Machine-learning estimates, not calculations

Crystal, Method, Remark, Interfacial work of separation [J/m2]
Be(0001) on a ReB2(10−10) substrate, ML-predicted r2SCAN+rVV10, "this method has passed no lab check, and failed one on pairs that react", 4.4
orthorhombic BaSiO3(001)/orthorhombic RuAs2(010), ML-predicted r2SCAN+rVV10, -, 0.5
Fm-3m K2Te(110) on F-43m BP(110), ML-predicted r2SCAN+rVV10, -, 0.6
hexagonal Ru2B3(10-12)/cubic Ir(110), ML-predicted r2SCAN+rVV10, -, 4.6
tetragonal Ba2CaWO6(001)/rhombohedral KDyS2(10-14), ML-predicted r2SCAN+rVV10, -, 1.2
orthorhombic GdAlO3(100)/cubic ZnS(110), ML-predicted r2SCAN+rVV10, -, 1.5
Cu(001) on a Pd-terminated PdCoO2(0001) substrate, ML-predicted r2SCAN+rVV10, "this method has passed no lab check, and failed one on pairs that react", 4.4
hexagonal Zr3Al3C5(0001)/hexagonal Nb3S4(11-20), ML-predicted r2SCAN+rVV10, -, 1.6
orthorhombic BiTi8O7(010)/monoclinic HfSe3(101), ML-predicted r2SCAN+rVV10, this method failed a lab check: work of separation, 0.7
cubic LaS(100)/hexagonal Nb3Te4(10-10), ML-predicted r2SCAN+rVV10, -, 1.1
Pt3Sn(111) on an Y-terminated YB2(0001) substrate, ML-predicted r2SCAN+rVV10, "this method has passed no lab check, and failed one on pairs that react", 3.8
orthorhombic PtSi(101)/bcc Ta(110), ML-predicted r2SCAN+rVV10, -, 4.3